| Formula | Space group | System | Method | Remark | Result |
|---|---|---|---|---|---|
| (0 1 1) HgSb₂F₁₂ surface | P-1, no. 2 | - | ML-r²SCAN+U+rVV10 | - | specific surface energy 0.23 J m-2 |
| CsNaV₂O₆ | C2/c, no. 15 | - | ML-r2SCAN | - | hole effective mass m_h* 9.9 mₑ |
| MgHfO3 | R-3 | (0001) surface | ML-r2SCAN | - | DFT-r2SCAN NH₃ adsorption energy -0.73 eV |
| Y3AlS6 | Pnnm | - | ML-r2SCAN | - | modulus of rigidity (G) 46.0 GPa |
| Pt(111)/BaGeF₆(11-20) interface | - | - | ML-r²SCAN+rVV10 | this method failed a lab check | work of separation per unit area 0.37 J m-2 |
| Co(0001) on paratellurite-structured TeO₂(101) | - | - | ML-r²SCAN+rVV10 | this method failed a lab check | interface separation energy 1.19 J m-2 |
| Sr₂ZrTiN₄ | P4/nmm, no. 129 | - | ML-HSE06 | - | estimated bandgap energy 1.76 eV |
| film of crystalline MoN on a-HfSiO₄ | - | - | ML-r2SCAN | a learned potential made the glass | ideal work of separation with unrelaxed surfaces 1.39 J m-2 |